Surrogate-model predictions for materials that may not exist

Crystal  Symmetry  Case  Method  Surface energy [J/m²]
intermetallic Nb₅MgZn₂  I4/mcm, #140  (111) slab  ML-r2SCAN  2.04
BiInSn₆Te₈ (bismuth indium tin telluride)  Fm3̄m, #225  (331) slab  ML-r²SCAN+rVV10  0.38
ScIr2Si2  P4/nmm  (101) surface  ML-r2SCAN  1.82
intermetallic Ta₂Au  Fmmm, #69  (011) slab  ML-r2SCAN  2.30